* PrScNi13Sn6 (I4/mmm): ML-r²SCAN interband contribution to ε<sub>2</sub> at 2 eV 14.5
* LaTaB<sub>4</sub> (Pbam, #55): ML-r²SCAN (remark: probably metallic, and in good metals electrons carry most of the heat) lower limit of lattice thermal conductivity 1.72 W/mK
* InGa<sub>3</sub>N<sub>4</sub>(010) [wurtzite (11-20)] with an As<sub>2</sub>S<sub>3</sub>(010) overlayer: ML-r2SCAN+rVV10 interface dipole potential 0.41 eV
* LiAlO<sub>2</sub> (lithium aluminate) (C2/c, #15): ML-r2SCAN+U m*<sub>DOS</sub> (electrons) 0.46 m_0
* VSn6Te (P4/mmm): ML-r²SCAN largest principal value of ω<sub>p</sub> 3.21 eV
* Ba<sub>3</sub>InAs<sub>4</sub>Se<sub>12</sub> (Pcca, #54): ML-r2SCAN+rVV10 and r2SCAN average longitudinal optical (LO) phonon energy 17.1 meV
* Cu2GaF6 (Pnnm): ML-r²SCAN mean-field critical temperature 116 K
* ZrTaNa<sub>4</sub> (C2/m, #12): ML-r2SCAN+rVV10 minimum reflectance of the dip 51.3 %
* YOsCu (Imma, #74): ML-r²SCAN bare Drude plasma energy 4.18 eV
* DyMn<sub>2</sub>Ga<sub>2</sub> (I4/mmm, #139): ML-r²SCAN minimum plasma frequency 2.30 eV
* K<sub>2</sub>RhF<sub>5</sub> (Cmcm, #63): ML-r²SCAN highest polar LO phonon frequency 614 1/cm
* In7GaIr12O36 (P-1), F on O's site, in the growth that favours it most: ML-r2SCAN with HSE06 band edges (remark: further charges may be stable) defect formation energy at the valence band maximum (q = -1) 2.57 eV
* Ge(110) with a TiO<sub>2</sub>(112) (I4<sub>1</sub>/amd) overlayer: ML-r2SCAN+rVV10 interface dipole potential 0.67 eV
* ZnY2F8 (C2/m): ML-r²SCAN density of states effective mass of holes 10.4 m_0
* Sr2MgSn3Te6 (I-4): ML-r2SCAN+rVV10 shifted to the HSE06 gap E<sub>onset</sub> (direct absorption, α = 10/μm) 1.81 eV
* Zr<sub>2</sub>Cu<sub>3</sub>Mo<sub>15</sub> (P4<sub>2</sub>/nmc, #137): ML-r²SCAN transverse wave speed c<sub>T</sub> 3.09 km/s